{"compound": "Ba₄CaPd₃O₁₂", "space_group": "#166", "method": "ML-r2SCAN meta-GGA", "formation energy per atom [eV/atom]": -1.88}
{"compound": "CsRbSeS", "space_group": "P3m1", "method": "ML-r2SCAN+rVV10", "formation energy per atom [eV/atom]": -1.11}
{"compound": "Ba₈Sn₃TiSe₂S₁₄", "space_group": "#65", "method": "ML-vdW-DF3-opt2", "formation energy per atom [eV/atom]": -1.65}
{"compound": "Pt₂Se", "space_group": "#129", "method": "ML-r2SCAN+rVV10", "formation energy per atom [eV/atom]": -0.09}
{"compound": "La₂Cr₈Mn₉C₃", "space_group": "#166", "method": "ML-r2SCAN meta-GGA", "formation energy per atom [eV/atom]": 0.01}
{"compound": "CsK3Ta4Tl8O16", "space_group": "Imm2", "method": "ML-r2SCAN meta-GGA", "formation energy per atom [eV/atom]": -2.00}
{"compound": "PtCF8", "space_group": "Pnnm", "method": "ML-r2SCAN+rVV10", "formation energy per atom [eV/atom]": -1.67}
{"compound": "Cs₄ZnSb₂", "space_group": "#166", "method": "ML-r2SCANh", "formation energy per atom [eV/atom]": -0.59}
{"compound": "BaTe3O7", "space_group": "P21/c", "method": "ML-r2SCAN+rVV10", "formation energy per atom [eV/atom]": -1.62}
{"compound": "AsF₃ (arsenic trifluoride)", "space_group": "#160", "method": "ML-HSE06+D3", "formation energy per atom [eV/atom]": -2.15}
{"compound": "Rb₂MgHgF₆", "space_group": "#225", "method": "ML-r2SCAN+rVV10", "formation energy per atom [eV/atom]": -2.92}
{"compound": "ordered Mg₀.₅Zn₀.₅Sn", "space_group": "#160", "method": "ML-r2SCAN meta-GGA", "formation energy per atom [eV/atom]": 0.02}
{"compound": "Sr₂HfSe₄", "space_group": "#2", "method": "ML-r2SCAN+rVV10", "formation energy per atom [eV/atom]": -1.97}
{"compound": "ordered Hf₁.₅Zr₀.₅Co", "space_group": "#26", "method": "ML-r2SCAN meta-GGA", "formation energy per atom [eV/atom]": -0.18}
{"compound": "N₁₀H₁₈O₄S₂", "space_group": "#14", "method": "ML-r2SCAN+rVV10", "formation energy per atom [eV/atom]": -0.52}
{"compound": "Cr₈PPtC₂N", "space_group": "#25", "method": "ML-r2SCAN meta-GGA", "formation energy per atom [eV/atom]": -0.26}